Surrogate-model predictions

We ran surrogate DFT-HSE06 on a complex of N at a substitutional site and an interstitial Cl atom (N(C)–Cl(i)) in cubic carbon (Fd-3m) (remark: shallow levels aren't counted) and found that its (+/0) defect level above the top of the valence band is 1.96 eV.
When a complex of Ga-site Zr and an interstitial F atom (Zr(Ga)–F(i)) in gallium mononitride is calculated with surrogate DFT-HSE06 (remark: shallow levels aren't counted), the (+/0) defect level above the top of the valence band is 0.24 eV.
When a complex of As at a substitutional site and Mg at a substitutional site (As(Si)–Mg(Si)) in elemental silicon is calculated with ML-DFT-HSE06, the complex binding energy for neutral pair from neutral constituents (energy cost of separating the pair) is 1.91 eV.
When a complex of W-site Ta and W-site Zn (Ta(W)–Zn(W)) in 2H-tungsten(IV) sulfide (P6_3/mmc) is calculated with ML-estimated DFT-HSE06 (remark: shallow levels aren't counted), the (−/2−) defect level above the top of the valence band is 0.85 eV.